Machine-learning estimates, not calculations

Calculations on Th(100) (Fm-3m) on top of YMg(110) (Pm-3m) with ML-estimated r²SCAN+rVV10 yield a work of separation of 1.91 J m-2. Calculations on InF3(01-12) (R-3c) on top of MgMoN2(10-10) (P63/mmc) with ML-estimated r²SCAN+rVV10 yield a work of separation of 1.56 J m-2. Calculations on Sb2Te(0001) (P-3m1) on top of CoSi2(111) (Fm-3m) with ML-estimated r²SCAN+rVV10 yield a work of separation of 0.83 J m-2. Calculations on Zr3Si(110) (P42/n) on top of AlP(110) (F-43m) with ML-estimated r²SCAN+rVV10 (remark: this method failed a lab check: work of separation) yield a work of separation of 2.71 J m-2.